Machine-learning estimates, not calculations

surrogate r²SCAN+rVV10 gives Mo3Ga(100) [Pm-3n]/Ta2C(0001) [P-3m1] an ideal work of separation (W_sep) of 5.07 J/m^2.

surrogate r²SCAN+rVV10 predicts that Ir(111) [Fm-3m]/BeSe(111)A [F-43m] (remark: this method failed a lab check: work of separation) has an ideal work of separation (W_sep) of 1.96 J/m^2.

surrogate r²SCAN+rVV10 gives Zr2Si(001) [I4/mcm]/NbN(10-12) [P-6m2] an ideal work of separation (W_sep) of 4.83 J/m^2.

surrogate r²SCAN+rVV10 predicts that P4132 Ta3Al2C(100) on I4/m Nb5Se4(110) has an ideal work of separation (W_sep) of 2.24 J/m^2.

surrogate r²SCAN+rVV10 gives SrCN2(01-12) [R-3m]/PtP2(110) [Pa-3] an ideal work of separation (W_sep) of 0.88 J/m^2.

surrogate r²SCAN+rVV10 predicts that TlSbTe2(0001) [R-3m]/AgScSe2(10-10) [P-3m1] has an ideal work of separation (W_sep) of 0.35 J/m^2.

surrogate r²SCAN+rVV10 predicts that CaSnO3(0001) [R-3]/K2Se(111) [Fm-3m] has an ideal work of separation (W_sep) of 1.17 J/m^2.

surrogate r²SCAN+rVV10 predicts that In(110) [I4/mmm]/ThNi2(10-10) [P6/mmm] has an ideal work of separation (W_sep) of 3.19 J/m^2.

surrogate r²SCAN+rVV10 gives PtCoO2(01-12) [R-3m]/LaCuOSe(100) [P4/nmm] (remark: this method failed a lab check: work of separation) an ideal work of separation (W_sep) of 0.94 J/m^2.

surrogate r²SCAN+rVV10 gives Cmcm Zr3AlN(001) on Pm-3m FeRh(110) an ideal work of separation (W_sep) of 3.41 J/m^2.

surrogate r²SCAN+rVV10 gives Fd-3m Fe3O4(110) on P-6m2 TaN(11-20) an ideal work of separation (W_sep) of 2.89 J/m^2.

surrogate r²SCAN+rVV10 gives KLaO2(10-14) [R-3m]/GaSb(110) [F-43m] an ideal work of separation (W_sep) of 0.41 J/m^2.